Learned estimates of DFT results for real and hypothetical materials (not calculations):

At the ML-hybrid DFT (HSE06) level, Er on Zn's site in MgZnSe2 in I-42d (remark: further charges may be stable; 4f levels left out) shows an ε(1+/0) − E_v of 3.04 eV.

According to ML-r2SCAN with HSE06 band edges, Co_Mg in MgO (remark: further charges may be stable) has an ε(1+/0) − E_v of 2.10 eV.

At the ML-r2SCAN with HSE06 band edges level, interstitial Hf in Hf2SiN4 in Pnma (remark: further charges may be stable) shows an ε(1+/0) − E_v of 2.71 eV.

At the ML-hybrid DFT (HSE06) level, O_I in KIBrF in Aea2 (remark: further charges may be stable) shows an ε(1+/0) − E_v of 0.69 eV.

At the ML-r2SCAN with HSE06 band edges level, F_O in AlGa7O12 in P-1 (remark: further charges may be stable) shows an ε(1+/0) − E_v of 4.36 eV.

According to ML-hybrid DFT (HSE06), O on Cl's site in C6H15ClN2S in P-1 (remark: further charges may be stable) has an ε(1+/0) − E_v of 0.70 eV.

At the ML-r2SCAN with HSE06 band edges level, O_N in Zr2N2Se in P63/mmc (remark: further charges may be stable) shows an ε(1+/0) − E_v of 1.16 eV.

At the ML-hybrid DFT (HSE06) level, Ho_Te in Ho2Te3 in Fddd (remark: further charges may be stable; 4f levels left out) shows an ε(1+/0) − E_v of 1.08 eV.

According to ML-hybrid DFT (HSE06), N on O's site in Cd3(VO4)2 in P21/c (remark: further charges may be stable) has an ε(1+/0) − E_v of 1.18 eV.

According to ML-r2SCAN+rVV10 with HSE06 band edges, Sr-site vanadium in Bi2SrO4 in C2/m (remark: further charges may be stable) has an ε(1+/0) − E_v of 2.97 eV.

At the ML-DD-RSH-CAM level, Mg_Al in AlGaF6 in R-3 (remark: further charges may be stable) shows an ε(1+/0) − E_v of 2.69 eV.

At the ML-r2SCAN with HSE06 band edges level, C_N in TiMg3SrN4 in I41/a (remark: further charges may be stable) shows an ε(1+/0) − E_v of 0.73 eV.

At the ML-r2SCAN with HSE06 band edges level, I on S's site in PdS in P42/m (remark: further charges may be stable) shows an ε(1+/0) − E_v of 0.84 eV.

At the ML-DD-RSH-CAM level, v_O in C16H10BrNO3 in P-1 (remark: further charges may be stable) shows an ε(1+/0) − E_v of 0.85 eV.

At the ML-hybrid DFT (HSE06) level, As on Mg's site in MgCr2O4 in Fd-3m (remark: further charges may be stable) shows an ε(1+/0) − E_v of 3.58 eV.

At the ML-hybrid DFT (HSE06) level, v_N in PaLiN2 in P-1 (remark: further charges may be stable) shows an ε(1+/0) − E_v of 2.43 eV.